| Compound | Functional | Remark | Result |
|---|---|---|---|
| InAs1−xPx (x = 0.875)/In0.125Al0.6875Ga0.1875As0.6875Sb0.3125 grown on GaP(001) | ML-HSE06 + spin-orbit coupling | this method failed a lab check | conduction-band offset (In0.125Al0.6875Ga0.1875As0.6875Sb0.3125 minus InAs0.125P0.875) 0.1 eV |
| In0.4375Ga0.5625As0.375Sb0.625/In0.625Al0.375As on InAs(001) | ML-HSE06 + spin-orbit coupling | this method failed a lab check | conduction-band offset (In0.625Al0.375As minus In0.4375Ga0.5625As0.375Sb0.625) 0.0 eV |
| AlxGa1−xP (x = 0.1875)/AlxGa1−xAs (x = 0.25) grown on GaP(001) | ML-HSE06 + spin-orbit coupling | this method failed a lab check | conduction-band offset (Al0.25Ga0.75As minus Al0.1875Ga0.8125P) 0.0 eV |
| ZnS1−xTex (x = 0.3125)/GaAs1−xPx (x = 0.5625) grown on GaAs(110) | ML-HSE06 + spin-orbit coupling | this method failed a lab check | conduction-band offset (GaAs0.4375P0.5625 minus ZnS0.6875Te0.3125) 0.1 eV |
| In0.1875Ga0.8125As0.9375Sb0.0625/GaAs0.625Sb0.375 on In0.25Al0.75As(001) | ML-HSE06 + spin-orbit coupling | this method failed a lab check | conduction-band offset (GaAs0.625Sb0.375 minus In0.1875Ga0.8125As0.9375Sb0.0625) 0.3 eV |
| HgxMg1−xS (x = 0.25)/InxGa1−xP (x = 0.75) grown on GaAs(001) | ML-HSE06 + spin-orbit coupling | this method failed a lab check | conduction-band offset (In0.75Ga0.25P minus Hg0.25Mg0.75S) 0.1 eV |
| In0.375Ga0.625Sb/Al0.1875Ga0.8125Sb on AlSb(110) | ML-HSE06 + spin-orbit coupling | this method failed a lab check | conduction-band offset (Al0.1875Ga0.8125Sb minus In0.375Ga0.625Sb) 0.2 eV |
| InxAl1−xSb (x = 0.6875)/AlxGa1−xSb (x = 0.625) grown on In0.8125Al0.1875Sb(001) | ML-HSE06 + spin-orbit coupling | this method failed a lab check | conduction-band offset (Al0.625Ga0.375Sb minus In0.6875Al0.3125Sb) 0.2 eV |
| InxAl1−xAs (x = 0.5)/indium arsenide grown on InP(001) | ML-HSE06 + spin-orbit coupling | this method failed a lab check | conduction-band offset (InAs minus In0.5Al0.5As) -0.7 eV |
| In0.1875Al0.8125P0.4375Sb0.5625/Zn0.375Mg0.625S0.4375Se0.5625 on InP(110) | ML-HSE06 + spin-orbit coupling | this method failed a lab check | conduction-band offset (Zn0.375Mg0.625S0.4375Se0.5625 minus In0.1875Al0.8125P0.4375Sb0.5625) -0.2 eV |
| AlP0.25Sb0.75/AlSb on InP(110) | ML-HSE06 + spin-orbit coupling | this method failed a lab check | conduction-band offset (AlSb minus AlP0.25Sb0.75) 0.0 eV |
| InAs1−xPx (x = 0.5625)/In0.125Ga0.875As0.4375Sb0.5625 grown on InP(001) | ML-HSE06 + spin-orbit coupling | this method failed a lab check | conduction-band offset (In0.125Ga0.875As0.4375Sb0.5625 minus InAs0.4375P0.5625) 0.3 eV |
| Al0.5625Ga0.4375As/GaAs on GaAs(110) | ML-HSE06 + spin-orbit coupling | this method failed a lab check | conduction-band offset (GaAs minus Al0.5625Ga0.4375As) -0.3 eV |
| aluminum phosphide/AlxGa1−xAs (x = 0.5625) grown on GaP(001) | ML-HSE06 + spin-orbit coupling | this method failed a lab check | conduction-band offset (Al0.5625Ga0.4375As minus AlP) 0.3 eV |
| gallium arsenide/Al0.625Ga0.375As0.5625Sb0.4375 grown on GaP(001) | ML-HSE06 + spin-orbit coupling | this method failed a lab check | conduction-band offset (Al0.625Ga0.375As0.5625Sb0.4375 minus GaAs) -0.3 eV |
| In0.625Al0.375As0.4375Sb0.5625/AlAs1−xPx (x = 0.375) grown on GaAs0.8125Sb0.1875(110) | ML-HSE06 + spin-orbit coupling | this method failed a lab check | conduction-band offset (AlAs0.625P0.375 minus In0.625Al0.375As0.4375Sb0.5625) 0.2 eV |
| In0.9375Al0.0625As0.9375Sb0.0625/In0.125Al0.875As0.125Sb0.875 on InAs(001) | ML-HSE06 + spin-orbit coupling | this method failed a lab check | conduction-band offset (In0.125Al0.875As0.125Sb0.875 minus In0.9375Al0.0625As0.9375Sb0.0625) 1.3 eV |
| In0.0625Al0.9375As0.3125Sb0.6875/InxGa1−xAs (x = 0.9375) grown on InP(001) | ML-HSE06 + spin-orbit coupling | this method failed a lab check | conduction-band offset (In0.9375Ga0.0625As minus In0.0625Al0.9375As0.3125Sb0.6875) -1.1 eV |
| GaAs0.5P0.5/Al0.125Ga0.875As0.75Sb0.25 on GaSb(110) | ML-HSE06 + spin-orbit coupling | this method failed a lab check | conduction-band offset (Al0.125Ga0.875As0.75Sb0.25 minus GaAs0.5P0.5) 0.1 eV |
| Hg0.6875Cd0.0625Mg0.25S0.6875Te0.3125/In0.125Al0.875As0.125Sb0.875 grown on GaSb(001) | ML-HSE06 + spin-orbit coupling | this method failed a lab check | conduction-band offset (In0.125Al0.875As0.125Sb0.875 minus Hg0.6875Cd0.0625Mg0.25S0.6875Te0.3125) 1.4 eV |
| In0.125Al0.5625Ga0.3125N/AlxGa1−xN (x = 0.625) grown on Al0.1875Ga0.8125N(0001) | ML-HSE06 + spin-orbit coupling | this method failed a lab check | conduction-band offset (Al0.625Ga0.375N minus In0.125Al0.5625Ga0.3125N) 0.5 eV |
| aluminum phosphide/AlxGa1−xP (x = 0.25) grown on Al0.6875Ga0.3125P(001) | ML-HSE06 + spin-orbit coupling | this method failed a lab check | conduction-band offset (Al0.25Ga0.75P minus AlP) 0.4 eV |
| In0.5Al0.5As0.375P0.625/In0.375Al0.625As0.5P0.5 grown on GaAs(110) | ML-HSE06 + spin-orbit coupling | this method failed a lab check | conduction-band offset (In0.375Al0.625As0.5P0.5 minus In0.5Al0.5As0.375P0.625) 0.0 eV |
| In0.4375Ga0.5625As/Cd0.4375Mg0.5625S0.6875Se0.3125 on InP(001) | ML-HSE06 + spin-orbit coupling | this method failed a lab check | conduction-band offset (Cd0.4375Mg0.5625S0.6875Se0.3125 minus In0.4375Ga0.5625As) 0.6 eV |
| InxGa1−xSb (x = 0.5)/aluminum arsenide grown on GaAs0.4375Sb0.5625(110) | ML-HSE06 + spin-orbit coupling | this method failed a lab check | conduction-band offset (AlAs minus In0.5Ga0.5Sb) 0.3 eV |
| GaP1−xSbx (x = 0.8125)/In0.4375Ga0.5625As0.0625P0.4375Sb0.5 grown on AlP(001) | ML-HSE06 + spin-orbit coupling | this method failed a lab check | conduction-band offset (In0.4375Ga0.5625As0.0625P0.4375Sb0.5 minus GaP0.1875Sb0.8125) -0.1 eV |
| aluminum arsenide/ZnxCd1−xSe (x = 0.875) grown on GaAs(110) | ML-HSE06 + spin-orbit coupling | this method failed a lab check | conduction-band offset (Zn0.875Cd0.125Se minus AlAs) -0.3 eV |
| Si0.03125Ge0.96875/Si0.25Ge0.75 on GaAs(001) | ML-HSE06 + spin-orbit coupling | this method failed a lab check | conduction-band offset (Si0.25Ge0.75 minus Si0.03125Ge0.96875) 0.0 eV |
| In0.5625Ga0.4375As0.1875P0.75Sb0.0625/In0.25Al0.75P on GaAs(001) | ML-HSE06 + spin-orbit coupling | this method failed a lab check | conduction-band offset (In0.25Al0.75P minus In0.5625Ga0.4375As0.1875P0.75Sb0.0625) 0.0 eV |
| germanium/cadmium sulfide grown on Si0.75Ge0.25(110) | ML-HSE06 + spin-orbit coupling | this method failed a lab check | conduction-band offset (CdS minus Ge) -0.5 eV |
| silicon/Si1−xGex (x = 0.03125) grown on GaAs(110) | ML-HSE06 + spin-orbit coupling | this method failed a lab check | conduction-band offset (Si0.96875Ge0.03125 minus Si) 0.0 eV |
| Sn/Si0.15625Ge0.84375 on Si0.5Ge0.5(001) | ML-HSE06 + spin-orbit coupling | this method failed a lab check | conduction-band offset (Si0.15625Ge0.84375 minus Sn) 0.1 eV |